Estimates, from a fitted model

ML-estimated Young modulus [GPa]
Mg-Bi compound MgBi: 40.3
C₅HfNb₄: 480
neodymium cobalt manganese nitride (Nd₃Co₂Mn₂N₃): 164
aluminum hydride (AlH₂): 38.3
Ta-Zr-Co compound Ta₀.₃Zr₀.₇Co₂ (space group Fd3̄m): 209
Os0.99Al0.01: 663
Nd₀.₆₆₇Yb₀.₆₄₀₃Ho₀.₀₂₆₇Lu₀.₆₆₇Si₂O₇: 181
beryllium yttrium antimonide (Be₂.₉₉Y₀.₀₁Sb₂): 84
Tb-Gd compound Tb₀.₉Gd₀.₁: 56
cobalt boride (CoB₂) (space group P6/mmm): 331
Mg2AlB2: 161
Cd0.82Sr0.18O: 131
aluminum copper tungsten chloride (Al₀.₈Cu₆.₃₂W₀.₁₇₆Cl₀.₇₀₄): 116
Ti₀.₅₄Pd₀.₃Ge₀.₁₅₆₈Sn₀.₀₀₃₂: 176
titanium molybdenum carbide (Ti₀.₇₅Mo₀.₂₅C): 488
tantalum titanium oxide (Ta₁.₅Ti₆.₅O₀.₀₂) (space group Im3̄m): 72